Estimated by a model fitted to DFT

At the estimated HSE06 hybrid DFT level, the tungsten-magnesium pair (W_Hf–Mg_Hf) in hafnium oxide (space group #29) (remark: shallow levels aren't counted) shows a (3+/2+) charge transition level above the VBM of 0.41 eV.